ML-HSE06+SOC gives AlAs/In0.0625Al0.625Ga0.3125As, coherently strained to (001)-oriented InP (remark: this method failed a lab check) a ΔE_v (AlAs relative to In0.0625Al0.625Ga0.3125As) of -0.21 eV.
ML-DFT-r2SCAN gives amorphous SiPLiOx (Si:P:Li = 43:31:26) (remark: a learned potential made the glass) a DC dielectric constant of 4.90.
ML-r2SCAN+rVV10 gives Cs1 La1 S2 (P63/mmc) a conduction-band effective mass of 0.61 mₑ.
ML-DFT-r2SCAN predicts that a (001)-oriented B1 Cs1 I4 surface (Pnma) has an ionization potential of 6.32 eV.
ML-DFT-r2SCAN predicts that H1 O1 Se1 Y1 (Pm) has a static relative permittivity of 12.3.
ML-r2SCAN+rVV10 with HSE06 band edges gives zirconium incorporated on the bismuth sublattice in bismuth monophosphide (F-43m) (at the allowed chemical potentials that minimize its formation energy) (remark: further charges may be stable) a defect formation enthalpy with the Fermi energy at midgap of 1.53 eV.
an ML model of a dielectric-dependent hybrid+SOC gives La0.5Bi0.5Sc0.5Y0.5O3/KTa0.5Nb0.5O3 on Ba0.5Sr0.5TiO3(001) (remark: this method failed a lab check) a ΔE_v (La0.5Bi0.5Sc0.5Y0.5O3 relative to KTa0.5Nb0.5O3) of 1.04 eV.
ML-DFT-r2SCAN gives Cr7Ge (C2/m) an estimated band gap E_g of 0.00 eV.
ML-r2SCAN with HSE06 band edges predicts that chromium incorporated on the germanium sublattice in Ge1 O8 Y4 (Pnma) (remark: further charges may be stable) has a trap level E_t − E_v (0/−) of 2.94 eV.
ML-DFT-HSE06 gives Mn4 O2 S1 Te15 Ti8 (R-3m) an estimated band gap E_g of 0.07 eV.
ML-r2SCAN+rVV10 gives Rh(111) on BaO(001) (rock salt structure) (remark: this method failed a lab check) a W_sep of 1.07 J/m².
ML-r2SCAN+rVV10 gives F3 H8 K3 P2 Se1 (Pm-3m) a B_0 of 21.1 GPa.